Machine-learning estimates, not calculations

[surrogate HSE06] diamond-cubic Ge in Fd-3m, 1NN complex of S on the Ge sublattice with the Ni_i defect: Fermi-level-dependent binding energy at mid-gap = 0.38 eV
[estimated HSE06] C in Fd-3m, Zn at a C site beside Si in place of one C atom: neutral binding energy = 1.79 eV
[ML-estimated HSE06] beta-Ga2O3, Mo on Ga's site next to N on O's site: complex binding energy, Mo_Ga(+3) + N_O(+1) → Mo_Ga–N_O(+4) = -0.82 eV
[surrogate HSE06] zinc-blende GaAs, Li on Ga's site next to Zn on Ga's site: binding energy associated with Li_Ga(-1) + Zn_Ga(-1) → Li_Ga–Zn_Ga(-2) = -0.15 eV
[ML-predicted HSE06] alpha-Al2O3 in R-3c, P on O's site next to interstitial Na: binding energy at E_F = mid-gap = 0.82 eV
[ML-predicted HSE06] β-Si3N4, interstitial Fe atom with one Ta atom in place of a host Si atom as its nearest neighbour: equilibrium binding energy at mid-gap = 0.51 eV
[ML-HSE06] A-La2O3, O vacancy beside Ag in place of one La atom: binding energy (Fermi level at the conduction band's bottom) = 0.4 eV
[ML-HSE06] 4H-SiC in P63mc, O occupying one C site in the first coordination shell of the Cr_Si substitutional defect: binding energy (positive if they attract) (between neutral defects) = 2.08 eV
[ML-predicted HSE06] monoclinic ZrO2 in P21/c, complex of nitrogen on the oxygen site and substitutional sodium on the zirconium sublattice: energy lowering upon pairing, N_O(+4) + Na_Zr(-1) → N_O–Na_Zr(+3) = 2.78 eV
[ML-predicted HSE06] h-BN in P63/mmc, Al_B-As_N pair: defect-pair binding energy for Al_B(-1) + As_N(0) → Al_B–As_N(-1) = 0.79 eV
[ML-estimated HSE06] wurtzite AlN, Hf on Al's site next to In on Al's site: binding energy (Fermi level at the valence band's top) = -0.02 eV
[ML-predicted HSE06] rutile TiO2, nitrogen atom at an interstitial site beside substitutional tellurium on the oxygen sublattice: defect-pair binding energy for Te_O(+2) + N_i(+2) → Te_O–N_i(+4) = 0.19 eV